Machine-learning estimates, not calculations

When Sc2Si2O7(110) on KMnF3(111) is calculated with surrogate r2SCAN+rVV10, the work of separation W_sep is 1.1 J/m^2.

When Ni3N(0001) on ZrB2(10-11) is calculated with surrogate r2SCAN+rVV10, the work of separation W_sep is 4.46 J/m^2.

When LaNi2(111) on Ti3AlC(111) is calculated with surrogate r2SCAN+rVV10, the work of separation W_sep is 2.99 J/m^2.

When HfW2(100) on PbI2(0001) is calculated with surrogate r2SCAN+rVV10 (remark: this method failed a lab check: work of separation), the work of separation W_sep is 1.19 J/m^2.

When FeNi3(111) on Hf2S(10-10) is calculated with surrogate r2SCAN+rVV10, the work of separation W_sep is 3.16 J/m^2.

We ran surrogate r2SCAN+rVV10 on TiPtSn(110) on rhombohedral LaAlO3(10-14) and found that its work of separation W_sep is 1.79 J/m^2.

We ran surrogate r2SCAN+rVV10 on MgRh2O4(110) on BaF2(110) and found that its work of separation W_sep is 1.37 J/m^2.

When TaAs(103) on TiC(100) is calculated with surrogate r2SCAN+rVV10, the work of separation W_sep is 1.28 J/m^2.